# Values estimated by a neural network for materials that may not exist (not first-principles results)

Y4SnGeIr2Rh2 (P-42m) | ML-r2SCAN meta-GGA | predicted E_gap 0.0 eV
K2AgInCl6 (Fm-3m) | ML-r2SCAN+rVV10 | electron band mass 0.3 m₀
Mg2Cu2SnGe (P-4m2), (112) surface | ML-r2SCAN+rVV10 | work function 4.3 eV
W2RhPd9 (P4/mmm) | ML-r2SCAN meta-GGA | plasma frequency ω_p 3.1 eV